# Learned estimates of DFT results for known or invented materials (not simulated directly)

ML-DD-r2SCANH with spin-orbit coupling gives Ba2CaO6U (space group P2_1/c) a predicted band gap of 5.16 eV.

ML-HSE06 gives Al4Cu9La (space group I4/mcm) a predicted band gap of 0.00 eV.

ML-HSE06 predicts that Sc4V7NiB3C9 (space group Cm) has a predicted band gap of 0.00 eV.

ML-HSE06 gives Hf8Hg30Po12S12Si5Te8 (space group F-43m) a predicted band gap of 0.37 eV.

ML-HSE06 gives Cl5In2LiMn (space group Cmc2_1) a predicted band gap of 3.13 eV.

ML-HSE06 with spin-orbit coupling gives Ag3GaO5Sn (space group P2_1/c) a predicted band gap of 1.54 eV.

ML-HSE06 gives Tb8AgB2Br13 (space group Fm-3m) (remark: 4f levels left out) a predicted band gap of 0.00 eV.

ML-GW (G₀W₀@r2SCAN) predicts that Ba2O12Si3Te2 (space group Fdd2) has a predicted band gap of 6.27 eV.

ML-HSE06 predicts that CdLa2O6Pd (space group R-3) has a predicted band gap of 2.93 eV.

ML-GW (G₀W₀@r2SCAN) predicts that As2CsMoO8 (space group P-1) has a predicted band gap of 2.58 eV.

ML-HSE06 predicts that BeLi2SeSiTe3 (space group Pna2_1) has a predicted band gap of 2.39 eV.

ML-HSE06 gives C6H6MgN2O4 (space group C2/c) a predicted band gap of 4.92 eV.